# Surrogate-model predictions for possibly hypothetical materials (not first-principles results)

Calculations on tetragonal Ti2Si8Se15O5 (space group P-42_1m) with ML-r²SCAN+rVV10 yield an E_f of -1.3 eV per atom.